| Compound | Symmetry | Case | Functional | Result |
|---|---|---|---|---|
| La2Pb | Pnma | (013) surface | ML-r2SCAN+rVV10 | surface energy 0.94 J/m2 |
| Ge3LaTi | P6_3/mmc | - | ML-DFT-r2SCAN | bulk modulus 96 GPa |